Estimates from a network trained on simulations (not first-principles results)

| crystal | space group | system | method | remark | result |
|---|---|---|---|---|---|
| Fd-3m TiW(110) [bcc (110)] on Fm-3m MgO(100) | - | - | ML-r2SCAN+rVV10 with HSE06 band edges | this method failed a lab check | Schottky barrier Φ_n 2.49 eV |
| Cs₂Mn₂NiF₁₃ | Pnnm | - | ML-HSE06 | - | ion-clamped dielectric constant 2.42 |
| Sr₀.₅Pb₀.₅Ti₀.₂₅Ge₀.₇₅O₃/CaHf₀.₂₅Sn₀.₇₅O₃ interface, (001) orientation, at the in-plane lattice constant of PbHf₀.₂₅Ti₀.₇₅O₃ | - | - | an ML model of a dielectric-dependent hybrid + SOC | this method failed a lab check | valence-band offset (first layer minus the second layer) 1.42 eV |
| amorphous (CaO)₀.₇₁(Al₂O₃)₀.₂₉ | - | - | ML-r2SCAN+rVV10 | a learned potential made the glass | Young's modulus 87 GPa |
| FeMoO₃(11-2) | C2/m | - | ML-r2SCAN+U | - | VBM depth below vacuum 4.81 eV |
| LiY₂O₃ | Immm | - | ML-r²SCAN | - | bulk modulus B 145 GPa |
| CaHPO₃·H₂O(10-1) | P2₁/c | - | an ML model of the study of adsorption in HSE06 (starting from r2SCAN's structures) | - | HSE06 adsorption energy of OH 2.06 eV |
| amorphous Sb67La33 oxynitride with 29% N | - | - | ML-r²SCAN | a learned potential made the glass | formation energy E_f -1.83 eV atom⁻¹ |
| Cs2PdCl6 | Fm-3m | - | ML-r2SCAN+rVV10 | - | isotope-pure κ_ph at T = 300 K, averaged over directions (BTE, r2SCAN) 1.05 W/(m K) |
| TcAl₄ | Cm | neutral Tc vacancy (VTc), Tc-rich growth conditions | ML-r²SCAN | - | formation enthalpy 3.04 eV |
| ZnSnAs₂ | P-42c | pair of As_Sn and Sn_As antisite defects, charge: 0 | ML-r2SCAN+rVV10 | - | formation energy of a pair of neighbouring anti-site defects 1.61 eV |
| Ba₃Pt₄Al₂ | P-62m | - | ML-r²SCAN | - | ħω_p 3.28 eV |
| YZrZn | Cmcm | - | ML-r²SCAN | - | ħω_p 3.10 eV |
| Al₄SiGe₃Se₄ | P2₁/c | - | ML-r2SCAN and r2SCAN+rVV10 | - | static dielectric constant 9.3 |
| amorphous (TeO₂)₀.₈₁(Al₂O₃)₀.₁₉ | - | - | an ML model of a learned potential | - | volumetric mass density 4.20 g cm⁻³ |
| amorphous Ge₂₈Te₅₈Se₁₄ (at.%) | - | - | ML-r2SCAN+D3 | a learned potential made the glass | formation energy E_f 0.02 eV atom⁻¹ |
| Rb₂Ni₃Se₄ | Fmmm | - | ML-r²SCAN | - | electron effective mass 1.02 m0 |
| CaHf₄Nb₆Sn₄C₈ | P2/m | - | ML-r²SCAN | - | ħω_p 3.63 eV |
| ZnBe₄Se₅(102) | P2₁ | - | ML-r2SCAN+rVV10 | - | γ_surf 0.58 J m⁻² |
| β-Al₀.₇₅In₀.₂₅GaO₃/β-Al₀.₅In₀.₂₅Ga₁.₂₅O₃ interface, (010) orientation, at the in-plane lattice constant of β-Al₀.₇₅In₀.₅Ga₀.₇₅O₃ | - | - | an ML model of a dielectric-dependent hybrid + SOC | this method failed a lab check | valence-band offset (first layer minus the second layer) -0.08 eV |
| Cs₄K₂Pu₃Sc₆S₁₈ | C2/m | - | ML-HSE06 | - | ion-clamped dielectric constant 5.17 |
| Cs3Yb(SO4)3 | Cc | - | ML-HSE06 | - | estimated E_gap 4.48 eV |
| Mn₂ZrS₄ | Imma | - | ML-r²SCAN | - | formation energy -1.38 eV atom⁻¹ |
| amorphous Al0.7Nb0.3O1.8 on InAs | - | - | ML-r2SCAN with hybrid band edges | a learned potential made the glass; this method failed a lab check | conduction-band offset (insulator minus the semiconductor) 2.80 eV |